Approximate values: calculated results with some random noise added.

The lowest energy found at a separation of 4.52 Å relative to the nearest-neighbor pair (charge state +1) obtained with approximate r2SCAN for the selenium-indium pair (SeSi–InSi) in diamond cubic Si (Fd-3m) is about 1.19 eV.
The approximate r2SCAN functional places the lowest energy found at a separation of 4.37 Å relative to the nearest-neighbor pair (charge state +2) for the titanium-sulfur pair (TiAl–SN) in wurtzite AlN (P6$_{3}$mc) at 0.09 eV.
Approximate r2SCAN predicts the lowest energy found at a separation of 4.9 Å relative to the nearest-neighbor pair (charge state +1) for N on P's site next to Si on In's site in zinc-blende InP (F-43m) to be about -0.07 eV.
The entry for the scandium-oxygen pair (ScSi–OC) in 4H-SiC records the approximate r2SCAN lowest energy found at a separation of 3.61 Å relative to the nearest-neighbor pair (charge state +1) as 1.78 eV.
The approximate r2SCAN value of the lowest energy found at a separation of 5.45 Å relative to the nearest-neighbor pair (charge state -1) for the yttrium-strontium pair (YLa–SrLa) in A-La$_{2}$O$_{3}$ is about -0.20 eV.
This section concerns the yttrium-magnesium pair (YHf–MgHf) in monoclinic HfO$_{2}$ (P2$_{1}$/c), whose lowest energy found at a separation of 4.54 Å relative to the nearest-neighbor pair (charge state -3) in approximate r2SCAN is 0.02 eV.
For Cl on O's site next to Zn on Ga's site in β-Ga2O3 (C2/m), the lowest energy found at a separation of 3.55 Å relative to the nearest-neighbor pair (charge state 0) expected from approximate r2SCAN is about 0.7 eV.
The approximate r2SCAN number for the lowest energy found at a separation of 3.64 Å relative to the nearest-neighbor pair (charge state -2) of the sodium-nitrogen pair (NaMg–NO) in periclase (MgO) is -0.39 eV.
Entry for the scandium-fluorine pair (ScHf–FO) in monoclinic HfO$_{2}$: approximate r2SCAN lowest energy found at a separation of 3.73 Å relative to the nearest-neighbor pair (charge state 0) = 0.43 eV.
The approximate r2SCAN lowest energy found at a separation of 5.68 Å relative to the nearest-neighbor pair (charge state +2) for P on Ge's site next to Sb on Ge's site in diamond-cubic Ge (Fd-3m) is about -0.3 eV.
For a system consisting of the yttrium-nitrogen pair (YHf–NO) in monoclinic HfO$_{2}$ (P2$_{1}$/c), the approximate r2SCAN lowest energy found at a separation of 3.84 Å relative to the nearest-neighbor pair (charge state -2) is -0.42 eV.
Within approximate r2SCAN, the lowest energy found at a separation of 3.68 Å relative to the nearest-neighbor pair (charge state 0) for N on O's site next to Si on Sc's site in cubic Sc2O3 (Ia-3) comes to 0.66 eV.
